Rough figures, taken from calculations and perturbed at random.

Entry for 1L-PtTe2/1L-HfS2 (remark: unreliable, as it has next to no gap; this method failed a lab check: barrier for holes): approximate r2SCAN+rVV10 with HSE06 band edges band offset VBM(bottom layer) − VBM(top layer) = about -1.55 eV.
Note that the approximate r2SCAN+rVV10 with HSE06 band edges band offset VBM(bottom layer) − VBM(top layer) for CaFI on WSe2 (remark: this method failed a lab check: barrier for holes) is about 1.59 eV.
System: 1L-PtTeSe/1L-Mo0.75W0.25Te2 (remark: this method failed a lab check: barrier for holes); functional: approximate r2SCAN+rVV10 with HSE06 band edges; band offset VBM(bottom layer) − VBM(top layer): about 0.6 eV.
Evaluating the band offset VBM(bottom layer) − VBM(top layer) for 1L-ZrSeS/1L-HfSe2 (remark: this method failed a lab check: barrier for holes) with approximate r2SCAN+rVV10 with HSE06 band edges gives 0.77 eV.
The predicted band offset VBM(bottom layer) − VBM(top layer) for 1L-BiOCl/1L-PtTe2 (remark: unreliable, as it has next to no gap; this method failed a lab check: barrier for holes), using approximate r2SCAN+rVV10 with HSE06 band edges, is about 3.70 eV.
According to approximate r2SCAN+rVV10 with HSE06 band edges, the band offset VBM(bottom layer) − VBM(top layer) for 1L-ZrSe3/1L-ZrSe2 (remark: this method failed a lab check: barrier for holes) equals about -0.17 eV.
Note that the approximate r2SCAN+rVV10 with HSE06 band edges band offset VBM(bottom layer) − VBM(top layer) for 1L-MoTeS/1L-SnSe2 (remark: this method failed a lab check: barrier for holes) is about -0.70 eV.
For a system consisting of 1L-PdS2/1L-CdI2 (remark: this method failed a lab check: barrier for holes), the approximate r2SCAN+rVV10 with HSE06 band edges band offset VBM(bottom layer) − VBM(top layer) is -0.6 eV.
In the case of 1L-SrFI/1L-SnS (remark: this method failed a lab check: barrier for holes), the band offset VBM(bottom layer) − VBM(top layer) from approximate r2SCAN+rVV10 with HSE06 band edges is about 2.10 eV.
[approximate r2SCAN+rVV10 with HSE06 band edges] The band offset VBM(bottom layer) − VBM(top layer) for 1L-YOBr/1L-GeBi2Te4 (remark: this method failed a lab check: barrier for holes) is 2.6 eV.
The approximate r2SCAN+rVV10 with HSE06 band edges number for the band offset VBM(bottom layer) − VBM(top layer) of 1L-PtTe2/1L-Mo0.5W0.5Se2 (remark: this method failed a lab check: barrier for holes) is about -0.9 eV.
For 1L-HfSe2/1L-MoSe2 (remark: this method failed a lab check: barrier for holes), approximate r2SCAN+rVV10 with HSE06 band edges gives the band offset VBM(bottom layer) − VBM(top layer) as about 0.83 eV.
